# Approximate values from a learned model for possibly hypothetical materials (not simulated directly)

F on Se's site in BaCdOSe in R3m was studied in ML-DD-RSH-CAM (remark: further charges may be stable), where its (0/-) charge transition level above the VBM equals 2.82 eV. N replacing S in SrY2S4 in #63 was studied in ML-r2SCAN+rVV10 with HSE06 band edges (remark: further charges may be stable), where its (0/-) charge transition level above the VBM equals 0.53 eV. Interstitial H in YPdSb in F-43m was studied in ML-DD-RSH-CAM (remark: further charges may be stable), where its (0/-) charge transition level above the VBM equals 0.05 eV. Within ML-hybrid DFT (HSE06), a Mg monovacancy in Mg3B6C8 in #4 (remark: further charges may be stable) is found to have a (0/-) charge transition level above the VBM of 0.13 eV. N replacing O in SrCu2O2 in #141 was studied in ML-hybrid DFT (HSE06) (remark: further charges may be stable), where its (0/-) charge transition level above the VBM equals 1.25 eV. Within ML-r2SCAN with HSE06 band edges, Mg replacing Y in YHo3O6 in #206 (remark: further charges may be stable; 4f levels left out) is found to have a (0/-) charge transition level above the VBM of 1.11 eV. Within ML-hybrid DFT (HSE06), N replacing Sb in valentinite (Sb2O3) (remark: further charges may be stable) is found to have a (0/-) charge transition level above the VBM of 1.42 eV. N replacing O in FeAsO4 in #65 was studied in ML-hybrid DFT (HSE06) (remark: further charges may be stable), where its (0/-) charge transition level above the VBM equals 1.77 eV. Within ML-hybrid DFT (HSE06), a Mg monovacancy in Na8Mg9Al6SiP16 in #1 (remark: further charges may be stable) is found to have a (0/-) charge transition level above the VBM of 0.48 eV. Se on the In site in Ba2BiInSe5 in #36 was studied in ML-r2SCAN+rVV10 with HSE06 band edges (remark: further charges may be stable), where its (0/-) charge transition level above the VBM equals 0.80 eV. Al replacing Bi in Bi2Ge3O9 in #176 was studied in ML-r2SCAN with HSE06 band edges (remark: further charges may be stable), where its (0/-) charge transition level above the VBM equals 3.93 eV. Within ML-hybrid DFT (HSE06), Co on Sc's site in CuScO2 in P63/mmc (remark: further charges may be stable) is found to have a (0/-) charge transition level above the VBM of 0.71 eV. N replacing S in SrAg2SnS4 in #23 was studied in ML-DD-RSH-CAM (remark: further charges may be stable), where its (0/-) charge transition level above the VBM equals 0.14 eV. Within ML-hybrid DFT (HSE06), Zn replacing Ga in Ga2Te3 in #9 (remark: further charges may be stable) is found to have a (0/-) charge transition level above the VBM of 0.03 eV. Si on Te's site in HgCd2Te2Se in Cmc21 was studied in ML-hybrid DFT (HSE06) (remark: further charges may be stable), where its (0/-) charge transition level above the VBM equals 0.60 eV. O replacing P in Li3P7 in #19 was studied in ML-r2SCAN with HSE06 band edges (remark: further charges may be stable), where its (0/-) charge transition level above the VBM equals 1.14 eV.